Approximate values from a learned model

ML-HSE06 with spin–orbit coupling gives In0.4375Al0.1875Ga0.375As/In0.375Al0.625Sb on GaSb(001) an estimated second layer's gap of 1.15 eV.